Properties predicted by machine learning for real and hypothetical materials (not calculations)

According to ML-r2SCAN, La3Pt7Ag2 (R-3m) has an intensity reflection coefficient at 450 nm of 53.7 %.